A fitted model's guesses for known or invented materials (not calculations).

compound  symmetry  case  theory  surface energy [J/m²]
Ba4Sn11OsO16  P1  (011) surface  ML-r2SCAN  0.38